ML-r2SCAN with HSE06 band edges predicts that titanium substituting for tantalum in monoclinic Ba2LaTaO6 (P21/c) (remark: further charges may be stable) has a charge-state transition level (+1/0) referenced to the VBM of 1.10 eV.

ML-r²SCAN predicts that the (111) face of cubic LiPt3 (Pm-3m) has a CH3 adsorption energy (r2SCAN) of 0.42 eV.

ML-HSE06 gives glassy P62Se38 (remark: a learned potential made the glass) an estimated electronic gap not counting tail states of 2.19 eV.

ML-r2SCAN with HSE06 band edges predicts that Si(100) contacted by ErGa3, with segregated S (remark: this method failed a lab check; 4f levels left out) has a Schottky barrier to the conduction band of 0.22 eV.

ML-HSE06 with spin–orbit coupling gives In0.5Ga0.5Sb/In0.25Al0.625Ga0.125Sb on In0.6875Ga0.3125Sb(001) (remark: this method failed a lab check) a valence band discontinuity ΔEv (positive if higher in In0.5Ga0.5Sb) of 0.22 eV.

ML-r²SCAN predicts that rhombohedral FrBrF2 (R-3m) has a hole eff. mass of 5.5 m_0.

an ML model of a learned potential predicts that glassy TiO2-SiO2 (50 mol% SiO2, balance TiO2) has a ρ of 2.95 g/cm^3.

ML-r2SCAN with HSE06's shift predicts that amorphous Mg69Ta17C14 oxide (remark: a learned potential made the glass; this method failed a lab check) has an estimated optical band gap (Tauc) of 5.17 eV.